Surrogate-model predictions

Formula, Space group, System, Functional, Result
monoclinic HfO2, P21/c, "F on O's site next to interstitial vanadium (V, which isn't a vacancy)", ML-estimated hybrid DFT (HSE06), "pairing energy (F_O[+] + vanadiumᵢ[2+] -> (F_O-vanadiumᵢ)[3+], positive = bound) -0.46 eV"
4H-SiC, P6₃mc, pair made of a Mg-for-Si substitution and an interstitial N atom, ML-estimated hybrid DFT (HSE06), "pairing energy (Mg_Si[0] + Nᵢ[+] -> (Mg_Si-Nᵢ)[+], positive = bound) 2 eV"
wurtzite GaN, -, pair made of a Sc-for-Ga substitution and an Y-for-Ga substitution, surrogate hybrid DFT (HSE06), "pairing energy (neutral defects, positive = bound) 0 eV"
α-Al₂O₃, R3̄c, pair made of a Be-for-Al substitution and a Sr-for-Al substitution, estimated hybrid DFT (HSE06), "pairing energy (neutral defects, positive = bound) 1.43 eV"
zinc-blende InP, -, pair made of a Si-for-P substitution and an interstitial Fe atom, ML-estimated hybrid DFT (HSE06), "pairing energy (EF at midgap, positive = bound) 0.57 eV"
c-Si, -, pair made of substitutional Au and substitutional Zn, estimated hybrid DFT (HSE06), "pairing energy (Au_Si[0] + Zn_Si[0] -> (Au_Si-Zn_Si)[0], positive = bound) 1.68 eV"
monoclinic ZrO2, P21/c, F on O's site next to In on Zr's site, ML-hybrid DFT (HSE06), "pairing energy (neutral defects, positive = bound) 4.96 eV"